Crystal  Space group  Method  Predicted band gap [eV]
C20H11F2NO2  P-1  ML-HSE  2.9
monoclinic RbPaTiO5  No. 15  ML-HSE  5.2
orthorhombic Cs6Ag3V2SbS12  No. 70  ML-HSE  1.9
trigonal NiSb2O6  No. 150  ML-HSE  2.7